formula & symmetry & theory & result \\
\hline
AmInO3 & Pna21 & ML-HSE06, on the structure from r2SCANh & electronic permittivity in HSE06 4.55 \\
TiZn2F8 & C2/m & ML-HSE06 hybrid DFT & electronic permittivity 2.49 \\